Estimated by a model fitted to DFT

Calculations on a pair made of substitutional P on the O site and substitutional As on the O site in bixbyite yttrium sesquioxide with estimated HSE06 (remark: shallow levels aren't counted) yield a (+2/+4) CTL below the CBM of 3.53 eV.

Calculations on a pair made of substitutional Mn on the Zr site and substitutional Br on the O site in hafnium zirconate (Pc) (ordered arrangement of the alloy atoms) with ML-estimated HSE06 (remark: shallow levels aren't counted) yield a (−1/0) CTL below the CBM of 2.89 eV.

Calculations on Ga on Al's site next to Nb on Al's site in wurtzite AlN (P63mc) with estimated HSE06 (remark: shallow levels aren't counted) yield a (0/+1) CTL below the CBM of 1.75 eV.

With ML-estimated HSE06, we obtain for a pair made of substitutional vanadium on the Si site and substitutional Ti on the Si site in 4H-carborundum (remark: shallow levels aren't counted) a (−1/0) CTL below the CBM of 1.15 eV.

Calculations on a pair made of a H interstitial defect and a Cr interstitial defect in monoclinic hafnium(IV) oxide with ML-predicted HSE06 (remark: shallow levels aren't counted) yield a (+3/+4) CTL below the CBM of 3.81 eV.

Calculations on a pair made of a N interstitial defect and a Co interstitial defect in monoclinic zirconium(IV) oxide (P21/c) with ML-estimated HSE06 (remark: shallow levels aren't counted) yield a (−3/−2) CTL below the CBM of 0.05 eV.

Calculations on a pair made of a Cu interstitial defect and substitutional Al on the La site in hexagonal lanthanum sesquioxide with ML-HSE06 (remark: shallow levels aren't counted) yield a (−1/+1) CTL below the CBM of 0.79 eV.

With surrogate HSE06, we obtain for a pair made of a vanadium interstitial defect and substitutional Zr on the Ga site in zincblende gallium(III) antimonide (F-43m) (remark: shallow levels aren't counted) a (0/+1) CTL below the CBM of 0.11 eV.

Calculations on Y on Si's site next to Y on Si's site in beta-Si3N4 (P63/m) with surrogate HSE06 (remark: shallow levels aren't counted) yield a (−1/0) CTL below the CBM of 4.82 eV.

Calculations on a pair made of a La-site vacancy and substitutional Re on the La site in rhombohedral lanthanum aluminium oxide (R-3c) with ML-HSE06 (remark: shallow levels aren't counted) yield a (+1/+2) CTL below the CBM of 5.1 eV.

Calculations on a pair made of substitutional Zn on the Ga site and substitutional Mn on the Ga site in beta-gallium sesquioxide with estimated HSE06 (remark: shallow levels aren't counted) yield a (+2/+3) CTL below the CBM of 4.15 eV.

Calculations on a pair made of substitutional Ta on the Zn site and substitutional Sn on the Zn site in zincblende zinc monoselenide with estimated HSE06 (remark: shallow levels aren't counted) yield a (0/+1) CTL below the CBM of 0.2 eV.

Calculations on a pair made of a Ga-site vacancy and substitutional Ba on the Ga site in wurtzite gallium mononitride (P63mc) with surrogate HSE06 (remark: shallow levels aren't counted) yield a (0/+1) CTL below the CBM of 2.35 eV.

Calculations on a pair made of a Mn interstitial defect and substitutional P on the Zn site in zincblende zinc telluride with ML-estimated HSE06 (remark: shallow levels aren't counted) yield a (+1/+2) CTL below the CBM of 1.62 eV.

Calculations on a pair made of substitutional P on the O site and substitutional K on the Al site in θ-aluminum(III) oxide (C2/m) with ML-HSE06 (remark: shallow levels aren't counted) yield a (−2/−1) CTL below the CBM of 2.44 eV.